Rough figures, taken from calculations and perturbed at random

1. fluorite CaF2, extra, interstitial F atom paired with a H interstitial: approximate HSE06 location of ε(+1/0) above the valence band edge 0.43 eV
2. diamond-cubic Ge in Fd-3m, Sb occupying one Ge site with N occupying one Ge site as its nearest neighbour: approximate HSE06 binding energy (positive if they attract) (N_Ge(-1) + Sb_Ge(+1) → N_Ge–Sb_Ge(0)) 1.21 eV
3. bixbyite Y2O3, vacant O site and the O vacancy on neighbouring sites: approximate HSE06 Fermi-level-dependent binding energy at the conduction band's bottom -0.16 eV
4. α-Al2O3, substitutional N on the O sublattice paired with Zr in place of one Al atom: approximate HSE06 0/-1 transition level relative to the CBM (downward) 1.2 eV